{"formula": "hexagonal Na3Sr2C6O6P6F", "sg": "P63/m", "xc": "ML-DFT-r2SCAN", "remark": "without LO-TO splitting", "highest zone-center phonon [cm-1]": 1491}
{"formula": "rhombohedral GaSiAsO5", "sg": "R3", "xc": "ML-DFT-HSE06", "predicted band gap [eV]": 5.83}
{"formula": "monoclinic Sc6As5Se(131)", "sg": "C2/m", "xc": "ML-DFT-r2SCAN", "work function [eV]": 3.79}
{"formula": "BaCa2SbP", "sg": "P4mm", "xc": "ML-r2SCAN+rVV10", "shear modulus [GPa]": 10.7}
{"formula": "OAl2Se3", "sg": "C2/m", "xc": "ML-r2SCAN+rVV10", "hole mass [m_e]": 0.74}
{"formula": "AlAsSb (Sb fraction 0.25)/In0.4375Al0.375Ga0.1875P interface, (001) orientation, at the in-plane lattice constant of GaAs", "xc": "ML-HSE06 + spin-orbit coupling", "remark": "this method failed a lab check", "electron barrier from the first layer into the second [eV]": 0.10}
{"formula": "a-Zn0.33Ga0.24In0.23Hf0.2O1.435", "xc": "ML-r2SCAN+rVV10", "remark": "a learned potential made the glass", "formation energy [eV/atom]": -2.23}
{"formula": "orthorhombic Nb3Zn2Cu3Ag12F34", "sg": "Cmcm", "xc": "ML-DFT-r2SCAN", "electron effective mass [m_e]": 2.51}
{"formula": "tetragonal WO3(001)/orthorhombic GdAlO3(001) heterointerface", "xc": "ML-r2SCAN+rVV10 with HSE06 band edges", "remark": "4f levels left out", "valence offset (film less substrate) [eV]": -0.72}
{"formula": "tetragonal La2BiO2(101) on top of tetragonal Cu2CdSiTe4(001)", "xc": "ML-r2SCAN+rVV10", "remark": "this method failed a lab check", "work of separation [J/m²]": 0.82}
{"formula": "monoclinic CaSn7Nb8O28", "sg": "C2", "xc": "ML-DFT-r2SCAN", "electronic permittivity by r2SCAN": 5.40}
{"formula": "tetragonal Ca5Lu6Mg6Ti9Cu4O44", "sg": "I41/acd", "xc": "ML-r2SCAN+U and HSE06", "electronic permittivity": 4.46}
{"formula": "tetragonal AgInSe2(110) on top of hexagonal BeO(10-10)", "xc": "ML-r2SCAN+rVV10", "remark": "this method failed a lab check", "work of separation [J/m²]": 0.45}
{"formula": "trigonal BaCa2I6", "sg": "P-31m", "xc": "ML-r2SCAN0", "formation energy [eV/atom]": -1.99}
{"formula": "CaZr0.5Sn0.5O3/Sr0.5Pb0.5TiO3 interface, (001) orientation, at the in-plane lattice constant of SrTiO3", "xc": "an ML model of a dielectric-dependent hybrid + spin-orbit coupling", "remark": "this method failed a lab check", "hole barrier from the first layer into the second [eV]": -1.79}
{"formula": "tetragonal Ra3Zr2O7", "sg": "I4/mmm", "xc": "ML-DFT-r2SCAN", "electronic permittivity": 4.32}